W₇Ta₂ (No. 2) / ML-DFT-r2SCAN / formation energy per atom -0.05 eV/atom
Cs4Ag2Gd2H3F9 (Pm-3m) / ML-DFT-HSE06 / estimated band gap E_g 4.05 eV
Al₂MgHg₄Ge₃O₁₄ (No. 1) / ML-DFT-r2SCAN (remark: without LO-TO splitting) / maximum zone-center phonon frequency (no LO-TO splitting) 884 1/cm
a-WLaOxNy (W:La = 88:12, O:N = 59:41) / ML-DFT-r2SCAN (remark: a learned potential made the glass) / static dielectric constant 17.8